According to ML-r²SCAN, BiPd5Se2 (I4/mmm, #139) has a ΔH_f of -0.30 eV per atom.
At the ML-r²SCAN level, Pd3Ni3W2 (P4mm, #99) shows a ΔH_f of 0.00 eV per atom.
At the ML-r²SCAN level, HfPbGeO5 (P-1, #2) shows a ΔH_f of -2.45 eV per atom.
According to ML-r²SCAN, CuSrO2 (Cmcm, #63) has a ΔH_f of -1.90 eV per atom.
According to ML-HSE06, AlSi3Ti3N (Pmm2, #25) has a ΔH_f of -0.84 eV per atom.
According to ML-r2SCAN+rVV10, Be3O2S (Cmc21, #36) has a ΔH_f of -2.33 eV per atom.
According to ML-r2SCAN+rVV10, AlZn4Y5 (P4/mmm, #123) has a ΔH_f of -0.41 eV per atom.
At the ML-r2SCAN+rVV10 level, PdNbTi2 (Fm-3m, #225) shows a ΔH_f of -0.26 eV per atom.